# Estimates from a network trained on simulations for materials that may not exist (not calculations)

When Y₁₆Hf₁₅GeO₅₆ (R3̄m) is calculated with ML-r2SCAN meta-GGA, the heat of formation is -3.78 eV/atom.

We ran ML-r2SCAN meta-GGA on La₃CuO₅ (Pnma) and found that its average electron effective mass is 1.68 m₀.

When K₂NbMo₇S₁₆ (P1) is calculated with ML-r2SCAN meta-GGA, the static k value is 11.7.

When a Ga_Al center in AlVO₄ (I4̄) is calculated with ML-r2SCAN with HSE06 band edges (remark: further charges may be stable), the (0/-) acceptor level above the valence band is 5.29 eV.

When the Ti (101̄0)/1L MoSSe (S side down) contact is calculated with ML-r2SCAN+rVV10 with HSE06 band edges (remark: this method failed a lab check), the electron Schottky barrier is 1.07 eV.

When PtLi3Si4 (Pm) is calculated with ML-r2SCAN meta-GGA, the estimated band gap Eg is 0.00 eV.

When ScTa₄Nb₄Si₆ (I4/mcm) is calculated with ML-r2SCAN meta-GGA, the heat of formation is -0.74 eV/atom.

We ran ML-r2SCAN meta-GGA on Si₆Pb₂CO₁₈ (P4̄3m) and found that its average electron effective mass is 0.87 m₀.

We ran ML-r2SCAN meta-GGA on W–Fe–P glass (46 at.% W, 44 at.% Fe and 10 at.% P) (remark: a learned potential made the glass) and found that its material density is 13.70 g/cm3.

We ran ML-r2SCAN+rVV10 with HSE06 band edges on the P6₃/mmc AlTi₄N₃ (0001)/F4̄3m BeTe (110) interface (remark: this method failed a lab check) and found that its electron Schottky barrier is 0.89 eV.

When amorphous Zr-Hf-O-N (cation ratio Zr:Hf = 67:33, N/(N+O) = 0.43) is calculated with ML-r2SCAN with HSE06's shift (remark: a learned potential made the glass; this method failed a lab check), the estimated band gap energy by the Tauc method is 3.15 eV.

When the (100) surface of Mg9Pt4Cu5Sb9 (I-4m2) is calculated with an ML model of the study of adsorption in HSE06+D4 (starting from r2SCAN's structures), the energy change on nitrogen adsorption using the HSE06 hybrid functional with Grimme's D4 dispersion is 0.62 eV.

We ran ML-r2SCAN meta-GGA on CoSi on InGaAs2(001) and found that its interfacial energy per unit area (γ_int) is 1.79 J m-2.

We ran ML-r2SCAN+rVV10 on Fr₂SbBr₅ (I4mm) and found that its mh* is 2.10 m₀.

When Fd3̄m LuIr₂ (111) on a P6₃/mmc Ti₂AlN (0001) substrate is calculated with ML-r2SCAN+rVV10 (remark: this method failed a lab check), the interfacial work of separation is 5.80 J m-2.

When a RbSbTe₂(011̄2) slab (R3̄m) is calculated with ML-r2SCAN+rVV10, the ionization potential (IP) is 4.38 eV.